| Formula | Theory | Remark | n-type Schottky barrier [eV] |
|---|---|---|---|
| LaPt5 on Ga2AsSb(001) | ML-r2SCAN with HSE06 band edges | this method failed a lab check | 0.16 |
| interface between CrB and GaP(110) | ML-r2SCAN with HSE06 band edges | this method failed a lab check | 1.06 |
| interface between PdTe and 6H-SiC(0001) | ML-r2SCAN with HSE06 band edges | this method failed a lab check | 0.99 |
| interface between BaGe and GaN(000-1) | ML-r2SCAN with HSE06 band edges | this method failed a lab check | 1.63 |
| interface between NbC and AlN(0001) | ML-r2SCAN with HSE06 band edges | this method failed a lab check | 2.12 |
| interface between HfN and Ge(111) | ML-r2SCAN with HSE06 band edges | this method failed a lab check | 0.62 |
| interface between Co₂Si and 6H-SiC(0001) | ML-r2SCAN with HSE06 band edges | this method failed a lab check | 1.18 |
| interface between Sc₃RuC₄ and ZnTe(110) | ML-r2SCAN with HSE06 band edges | this method failed a lab check | 0.73 |
| Ni2In on InP(110) | ML-r2SCAN with HSE06 band edges | this method failed a lab check | 0.36 |
| interface between HfRu and InGaP₂(001) | ML-r2SCAN with HSE06 band edges | this method failed a lab check | 0.72 |
| interface between YCu₂ and ZnS(110) | ML-r2SCAN with HSE06 band edges | this method failed a lab check | 1.00 |
| interface between ZrGe₂ and GaP(110) | ML-r2SCAN with HSE06 band edges | this method failed a lab check | 1.18 |